Surrogate-model predictions

Task: estimate the ML-predicted HSE result for the complex formed by the vanadium interstitial and an aluminum atom occupying a gallium lattice site in cubic GaAs (remark: shallow levels aren't counted).
Answer: transition level above valence band (+2/+1) 0.4 eV

Task: estimate the estimated HSE06 result for Mo on Zn's site next to O on S's site in zinc-blende ZnS.
Answer: pair binding energy (Mo_Zn(0) + O_S(0) → Mo_Zn–O_S(0)) 0.44 eV

Task: estimate the ML-estimated HSE06 result for a Cd atom occupying a Si site next to Zr replacing a Si atom in α-quartz SiO2.
Answer: fixed-charge binding energy for Cd_Si(-2) + Zr_Si(0) → Cd_Si–Zr_Si(-2) -0.03 eV

Task: estimate the ML-HSE06 result for the first-neighbour pair formed by Te at a site normally held by As and the La-on-Al substitution in zinc-blende AlAs.
Answer: binding energy (positive if they attract) (between neutral defects) 0.07 eV